# Properties predicted by machine learning

Pn$\bar{3}$m SiC$_2$N$_4$(100) grown on R$\bar{3}$m KYS$_2$(0001) was studied in ML-r²SCAN+rVV10 (remark: this method failed a lab check), where its separation work equals 0.38 J/m2.
P6$_3$/mmc V$_2$AlC(0001) grown on Pnma CaTiO$_3$(100) was studied in ML-r²SCAN+rVV10 (remark: this method failed a lab check), where its separation work equals 2.50 J/m2.
Within ML-r²SCAN+rVV10, Fm-3m Ar(100) on C2/m HgCdO2(11-1) (remark: this method failed a lab check) is found to have a separation work of 0.17 J/m2.
P4/mbm Mo$_3$B$_2$(100) grown on Pm$\bar{3}$m MgPd(100) was studied in ML-r²SCAN+rVV10 (remark: this method failed a lab check), where its separation work equals 4.07 J/m2.
Fm-3m SrO(100) on Fm-3m Cu(110), fit 4 was studied in ML-r²SCAN+rVV10 (remark: this method failed a lab check), where its separation work equals 1.21 J/m2.
Within ML-r²SCAN+rVV10, Pm$\bar{3}$m SrMg(100) grown on I$\bar{4}$ ZnGa$_2$S$_4$(100) (remark: this method failed a lab check) is found to have a separation work of 2.16 J/m2.
Cmcm DyCl3(001) on Fd-3m Si(100) was studied in ML-r²SCAN+rVV10 (remark: this method failed a lab check), where its separation work equals 0.36 J/m2.
Within ML-r²SCAN+rVV10, F$\bar{4}$3m AlSb(110) grown on F$\bar{4}$3m AlSb(110), fit 2 (remark: this method failed a lab check) is found to have a separation work of 1.52 J/m2.
P4/nmm LaOCl(001) grown on R$\bar{3}$c GaF$_3$(0001), fit 3 was studied in ML-r²SCAN+rVV10 (remark: this method failed a lab check), where its separation work equals 0.69 J/m2.
Within ML-r²SCAN+rVV10, Aem2 Ta$_3$S$_2$(010) grown on Pnma BiF$_3$(101) (remark: this method failed a lab check) is found to have a separation work of 0.39 J/m2.
Within ML-r²SCAN+rVV10, F$\bar{4}$3m Li$_2$AgSb(110) grown on P$\bar{3}$m1 BaMg$_2$Sb$_2$(10$\bar{1}$1) (remark: this method failed a lab check) is found to have a separation work of 0.72 J/m2.
Fm$\bar{3}$m TaN(100) grown on Pm$\bar{3}$m YZn(100) was studied in ML-r²SCAN+rVV10 (remark: this method failed a lab check), where its separation work equals 2.51 J/m2.
Within ML-r²SCAN+rVV10, Fm$\bar{3}$m LiF(100) grown on R$\bar{3}$m NaHoS$_2$(10$\bar{1}$4) (remark: this method failed a lab check) is found to have a separation work of 0.47 J/m2.
Pmmn Ag3Sn(001) on Pnnm RuAs2(010) was studied in ML-r²SCAN+rVV10 (remark: this method failed a lab check), where its separation work equals 1.29 J/m2.
P6/mmm TaB$_2$(10$\bar{1}$1) grown on I4$_1$md TaP(101) was studied in ML-r²SCAN+rVV10 (remark: this method failed a lab check), where its separation work equals 2.82 J/m2.
I4$_1$md NbP(001) grown on Pnma PdGe(111), fit 2 was studied in ML-r²SCAN+rVV10 (remark: this method failed a lab check), where its separation work equals 3.71 J/m2.
Within ML-r²SCAN+rVV10, P6$_3$mc BeO(10$\bar{1}$0) grown on P4$_2$/mnm GeO$_2$(110) (remark: this method failed a lab check) is found to have a separation work of 0.66 J/m2.
I4/mmm TiAl$_3$(001) grown on R$\bar{3}$c Al$_2$O$_3$(0001) was studied in ML-r²SCAN+rVV10 (remark: this method failed a lab check), where its separation work equals 1.64 J/m2.
Within ML-r²SCAN+rVV10, I4/mmm SrO$_2$(001) grown on P3$_2$21 SiO$_2$(10$\bar{1}$1), fit 2 (remark: this method failed a lab check) is found to have a separation work of 1.64 J/m2.
Within ML-r²SCAN+rVV10, Fm$\bar{3}$m Ag(110) grown on P6$_3$/mmc LiO(10$\bar{1}$2), fit 3 (remark: this method failed a lab check) is found to have a separation work of 1.21 J/m2.
Within ML-r²SCAN+rVV10, Fm-3m Al(100) on F-43m GaAs(100), fit 2 (remark: this method failed a lab check) is found to have a separation work of 1.57 J/m2.
Fddd TiSi$_2$(010) grown on Cmcm NbB(010) was studied in ML-r²SCAN+rVV10 (remark: this method failed a lab check), where its separation work equals 4.32 J/m2.
Pm$\bar{3}$m Ba$_3$SnO(100) grown on Pnna GeAsSe(001) was studied in ML-r²SCAN+rVV10 (remark: this method failed a lab check), where its separation work equals 1.30 J/m2.
P$\bar{6}$m2 ZrTe(10$\bar{1}$1) grown on P4$_2$/mnm GeO$_2$(110) was studied in ML-r²SCAN+rVV10 (remark: this method failed a lab check), where its separation work equals 2.34 J/m2.
Fm-3m YP(100) on P-3m1 Ag2F(10-10) was studied in ML-r²SCAN+rVV10 (remark: this method failed a lab check), where its separation work equals 1.77 J/m2.
Within ML-r²SCAN+rVV10, Pnma TiSi(001) grown on C2/c CaAl$_4$O$_7$(100) (remark: this method failed a lab check) is found to have a separation work of 1.06 J/m2.
Within ML-r²SCAN+rVV10, Fm-3m ZrC(100) on Cmcm CaPtO3(010) (remark: this method failed a lab check) is found to have a separation work of 2.13 J/m2.
Fm$\bar{3}$m LiH(100) grown on Pbcn MgNb$_2$O$_6$(100) was studied in ML-r²SCAN+rVV10 (remark: this method failed a lab check), where its separation work equals 1.02 J/m2.
Within ML-r²SCAN+rVV10, Pnma Sb$_2$Se$_3$(100) grown on F$\bar{4}$3m CdTe(110) (remark: this method failed a lab check) is found to have a separation work of 0.21 J/m2.
I4/mmm La$_2$BiO$_2$(103) grown on I4$_1$/amd Mo$_2$N(001) was studied in ML-r²SCAN+rVV10 (remark: this method failed a lab check), where its separation work equals 1.83 J/m2.
Within ML-r²SCAN+rVV10, P-3m1 La2O3(0001) on Cmcm BaPdS2(110), fit 2 (remark: this method failed a lab check) is found to have a separation work of 0.51 J/m2.
Within ML-r²SCAN+rVV10, Pnma BaCu$_2$S$_2$(001) grown on Ibam Ba$_2$ZnSb$_2$(010) (remark: this method failed a lab check) is found to have a separation work of 1.24 J/m2.